A fitted model's guesses for real and hypothetical materials

According to ML-r2SCAN+rVV10, KAg2IBr2 (space group P21/m) has a formation enthalpy of -0.86 eV/atom.
According to ML-r2SCAN+rVV10, triclinic Mn3PtO4(OH)8 (space group No. 2) has a formation enthalpy of -1.30 eV/atom.
At the ML-r2SCAN+rVV10 level, orthorhombic Cs2MoOSe3 (space group No. 71) shows a formation enthalpy of -1.31 eV/atom.
According to ML-r²SCAN, ScCo3Ge2 (space group C2/m) has a formation enthalpy of -0.33 eV/atom.
At the ML-r²SCAN level, monoclinic KSi17C3 (space group No. 6) shows a formation enthalpy of 0.03 eV/atom.
At the ML-r²SCAN level, monoclinic CuTcF7 (space group No. 15) shows a formation enthalpy of -2.12 eV/atom.
According to ML-r²SCAN, orthorhombic Sc2TiWN4 (space group No. 59) has a formation enthalpy of -1.72 eV/atom.
At the ML-r²SCAN level, monoclinic Sr2MgGa (space group No. 3) shows a formation enthalpy of -0.23 eV/atom.
According to ML-r²SCAN, BaNb2O6 (space group C2/m) has a formation enthalpy of -3.12 eV/atom.
According to ML-r2SCAN+rVV10, rhombohedral Cs3Tl3PbBr8 (space group No. 166) has a formation enthalpy of -1.40 eV/atom.
According to ML-r2SCAN+U+rVV10, triclinic Y2Mn5Ni9O17 (space group No. 2) has a formation enthalpy of -1.84 eV/atom.
At the ML-r2SCAN+rVV10 level, Ni5SiTe2 (space group I4/mmm) shows a formation enthalpy of -0.33 eV/atom.
At the ML-HSE06+D3 level, orthorhombic Cd3SbP (space group No. 32) shows a formation enthalpy of -0.07 eV/atom.
At the ML-r2SCAN+rVV10 level, tetragonal BaCd4S5 (space group No. 115) shows a formation enthalpy of -1.08 eV/atom.
At the ML-r²SCAN level, rhombohedral Y3Ti4Ni2Pb5 (space group No. 146) shows a formation enthalpy of -0.37 eV/atom.
According to ML-r2SCAN+rVV10, monoclinic Au3Pd2F18 (space group No. 14) has a formation enthalpy of -1.24 eV/atom.
According to ML-r²SCAN, tetragonal RuTa4Te4 (space group No. 124) has a formation enthalpy of -0.35 eV/atom.
At the ML-GGA-PBEsol level, monoclinic Sc8SbSi7O28 (space group No. 8) shows a formation enthalpy of -3.09 eV/atom.
At the ML-r2SCAN+rVV10 level, monoclinic BaSrCoN2 (space group No. 12) shows a formation enthalpy of -0.61 eV/atom.
According to ML-r2SCAN+U, triclinic Li4Mg3Ti3Mn3O14 (space group No. 2) has a formation enthalpy of -2.74 eV/atom.
At the ML-r²SCAN level, orthorhombic Rb2LiAlAs2 (space group No. 72) shows a formation enthalpy of -0.80 eV/atom.
According to ML-r2SCAN+rVV10, monoclinic Hg4La2Te6IBr (space group No. 8) has a formation enthalpy of -0.87 eV/atom.
At the ML-GGA-PBEsol level, TiThO4 (space group P4/mmm) shows a formation enthalpy of -3.46 eV/atom.
At the ML-HSEsol level, SrZnBiH (space group P21/c) shows a formation enthalpy of -0.57 eV/atom.
According to ML-r2SCAN+rVV10, trigonal Bi13As2 (space group No. 164) has a formation enthalpy of 0.03 eV/atom.
According to ML-r²SCAN, tetragonal ScPt6W4Au3 (space group No. 85) has a formation enthalpy of -0.35 eV/atom.
At the ML-r2SCAN+rVV10 level, rhombohedral InAsSe3 (space group No. 166) shows a formation enthalpy of -0.33 eV/atom.
According to ML-r²SCAN, hexagonal Zr2CoCu2Tc6Ag3 (space group No. 194) has a formation enthalpy of 0.01 eV/atom.
According to ML-r2SCAN+rVV10, Mg2ScSbO6 (space group R3) has a formation enthalpy of -2.82 eV/atom.
According to ML-r2SCAN+rVV10, hexagonal CsNd3Te4 (space group No. 194) has a formation enthalpy of -1.69 eV/atom.
At the ML-r²SCAN level, trigonal KTl3Cr2O8 (space group No. 164) shows a formation enthalpy of -1.71 eV/atom.
At the ML-r²SCAN level, monoclinic potassium hydrosulfide (space group No. 11) shows a formation enthalpy of -0.90 eV/atom.